Compound  Functional  Remark  Result
junction between Al$_{0.1875}$Ga$_{0.8125}$As and GaAs$_{0.5}$P$_{0.5}$, coherently strained to (001)-oriented In$_{0.375}$Al$_{0.625}$As  ML-HSE06+SOC  this method failed a lab check  ΔE$_v$ (Al$_{0.1875}$Ga$_{0.8125}$As relative to GaAs$_{0.5}$P$_{0.5}$) -0.01 eV
orthorhombic Sn$_2$S$_3$ (001)/tetragonal ThOTe (001) junction  ML-r2SCAN+rVV10  this method failed a lab check  work of separation 0.21 J/m2